Estimates for ideal, clean interfaces

| crystal | method | remark | work of separation [J/m²] |
|---|---|---|---|
| CoAl (110) on top of MoC (10−11) | surrogate r²SCAN+rVV10 | this method has passed no lab check, and failed one on pairs that react | 3.7 |